palladium(111) on hafnium carbide (001) by ML-r²SCAN+rVV10 (remark: this method failed a lab check) => work of separation 3.27 J/m²
Al2W3N6 (Cm) by ML-r2SCAN => mean electron effective mass 0.75 electron masses
V3GeMo3Ir (Pm-3), (201) surface by ML-r2SCAN => work function 4.33 eV
rocksaline MgMoN2(10-10) on a rock-salt magnesium oxide (100) substrate by ML-r²SCAN+rVV10 with HSE06 band edges => valence offset (film less substrate) 4.17 eV